Surrogate-model predictions

ML-predicted r2SCAN+rVV10 gives hexagonal Ti(10-10) covered by monoclinic Co2Al9(001) an ideal work of separation (W_sep) of 3.94 J/m2.
ML-predicted r2SCAN+rVV10 gives cubic MgSe(100) covered by cubic SrS(100) an ideal work of separation (W_sep) of 0.41 J/m2.